Surrogate-model predictions

Q: What does estimated r2SCAN+rVV10 give for PdS(001) (P42/m) covered by PbSe(100) (Fm-3m)?
A: The work of separation is 0.85 J/m².

Task: estimate the estimated r2SCAN+rVV10 result for Fm-3m ScAs(100) on Aem2 Bi2TeO5(100) (remark: this method failed a lab check: work of separation).
Answer: work of separation 0.94 J/m²